Surrogate-model predictions (not calculations)

monoclinic barium lead tungsten oxide (BaPbW<sub>2</sub>O<sub>8</sub>) (Cm, #8), at a temperature of 300 K; ML-r2SCAN; isotopically pure κ<sub>ph</sub>: 1.0 W m⁻¹ K⁻¹
CdMgSe2 (Pna21); ML-r²SCAN+rVV10; mean κ<sub>lat</sub> at 300 K with no phonon–isotope scattering (r2SCAN phonon BTE): 4 W m⁻¹ K⁻¹
NbBr4 (C2/m); ML-r²SCAN+rVV10; mean κ<sub>lat</sub> at 300 K with no phonon–isotope scattering (r2SCAN phonon BTE): 1.9 W m⁻¹ K⁻¹
triclinic In<sub>3</sub>Cr<sub>3</sub>AlScMg<sub>4</sub>O<sub>16</sub> (P-1, #2), at a temperature of 300 K; ML-r²SCAN+U; isotopically pure κ<sub>ph</sub>: 14 W m⁻¹ K⁻¹
monoclinic Cd<sub>2</sub>NAs (P2<sub>1</sub>/c, #14), temperature: 300; ML-r²SCAN+rVV10; mean κ<sub>lat</sub> at 300 K with no phonon–isotope scattering (r2SCAN phonon BTE): 1.4 W m⁻¹ K⁻¹
rhombohedral AuGd<sub>4</sub>Ba<sub>3</sub>Cs<sub>3</sub>O<sub>10</sub> (R3, #146), at a temperature of 300 K; ML-r2SCAN; isotopically pure κ<sub>ph</sub>: 1.4 W m⁻¹ K⁻¹
triclinic C<sub>4</sub>H<sub>6</sub>O<sub>2</sub>S<sub>2</sub> (P-1, #2), at a temperature of 300 K; ML-r2SCAN; isotopically pure κ<sub>ph</sub>: 1.8 W m⁻¹ K⁻¹
monoclinic actinium lanthanum gold nitride (AcLaAu<sub>6</sub>N<sub>8</sub>) (C2, #5), at a temperature of 300 K; ML-r2SCAN; isotopically pure κ<sub>ph</sub>: 6 W m⁻¹ K⁻¹
tetragonal Sr<sub>3</sub>O<sub>5</sub>C (I4/mcm, #140), at a temperature of 300 K; ML-r2SCAN; isotopically pure κ<sub>ph</sub>: 1.5 W m⁻¹ K⁻¹
monoclinic AcSr<sub>2</sub>SbO<sub>6</sub> (P2<sub>1</sub>/c, #14), at a temperature of 300 K; ML-r2SCAN; isotopically pure κ<sub>ph</sub>: 1.9 W m⁻¹ K⁻¹
C16H23N3O5 (P1), at 300 K; ML-r2SCAN; isotopically pure κ<sub>ph</sub>: 1.4 W m⁻¹ K⁻¹
orthorhombic GeS (Pnma, #62); ML-r²SCAN+rVV10; mean κ<sub>lat</sub> at 300 K with no phonon–isotope scattering (r2SCAN phonon BTE): 6 W m⁻¹ K⁻¹